Every entry in this file is a machine-learned estimate of what the listed functional would return, not a calculated or measured result. Some random noise has been added.

This section concerns the complex formed when a single Al interstitial joins a vacant site bordered by three Sn in substitutional positions in silicon (remark: all defects neutral), whose interstitial-to-cluster binding energy in ML-HSE06 is about 3.3 eV.
Within ML-HSE06, the trapping energy (energy released when the neutral cluster binds one more neutral interstitial) for a vacancy whose nearest neighbours include four Bi in silicon with Zr at an interstitial site attached comes to 1.29 eV.
The binding energy (energy released when two neutral defects form a neutral pair) for interstitial Cr adjacent to one Ag atom in an interstitial position in SiGe, ordered as zinc blende (the real alloy is random), according to ML-HSE06, is about 0.75 eV.
The ML-HSE06 number for the defect binding energy (pair and separate parts all uncharged, positive means bound) of C at a site normally held by Ge immediately neighbouring Ag on the Ge sublattice in SiGe is 0.4 eV.
Result for La on the Si sublattice in the first coordination shell of the Cr interstitial in Si, ML-HSE06 level, defect binding energy (pair and separate parts all uncharged, positive means bound): 2.3 eV.
Going by ML-HSE06, the association energy (energy released on pairing, with all species neutral) for Ga at a site normally held by Si and the Cr interstitial in adjacent positions in the SiGe, ordered as zinc blende (the real alloy is random) lattice should be 1.2 eV.
Applied to Ge (Fd-3m) containing an extra Ti atom between lattice sites attached to the vacancy-centred Ga2V cluster, ML-HSE06 gives the incremental binding energy (separate cluster and interstitial minus the combined complex, all neutral) as about 2.5 eV.
[ML-HSE06] The defect-defect binding energy for a complex of Pt occupying one Ge site and the W_i defect at nearest-neighbour separation in SiGe, ordered as zinc blende (the real alloy is random) (remark: all defects neutral) is 2.0 eV.
ML-HSE06 puts the binding energy (energy released when two neutral defects form a neutral pair) for a single S atom replacing Si paired with the Cl_Si substitutional defect at nearest-neighbour distance in Si at 2.69 eV.
For a defect pair in SiGe, ordered as zinc blende (the real alloy is random) with Pd on the Si sublattice next to Sb at a site normally held by Si, the pair stabilization energy (energy saved by combining two neutral defects into a neutral complex) at the ML-HSE06 level of theory is 1.06 eV.
Within ML-HSE06, the neutral-pair binding energy for a pair of adjacent defects in Si comprising C on the Si sublattice and interstitial Co comes to 0.4 eV.
For a system consisting of one F atom in place of a host Si atom and a single S interstitial in adjacent positions in the silicon lattice, the ML-HSE06 neutral-state binding energy is 4.20 eV.
For the incremental binding energy (separate cluster and interstitial minus the combined complex, all neutral) for the Sc_i defect added to the vacancy-dopant cluster AlV in Si (Fd-3m), the ML-HSE06 value is 2.7 eV.
The ML-HSE06 number for the sequential binding energy (energy with which the preformed neutral cluster holds one further neutral interstitial) of germanium containing a single C interstitial attached to a monovacancy with one Zn substituted in its first shell is 4.7 eV.
Q: What is the ML-HSE06 complex binding energy (sum of the two neutral formation energies minus that of the neutral pair) for the Br_Si substitutional defect immediately neighbouring Sb occupying one Si site in SiGe (F-43m)? A: about 0.89 eV.
The ML-HSE06 number for the pairing energy (isolated neutral defects minus neutral pair, positive if bound) of one Mo atom in an interstitial position adjacent to a single N atom replacing Ge in germanium is 2.97 eV.
This section concerns Ca substituting for Ge and Nb at a site normally held by Si in adjacent positions in the SiGe lattice, whose binding energy (energy released when two neutral defects form a neutral pair) in ML-HSE06 is 3.0 eV.
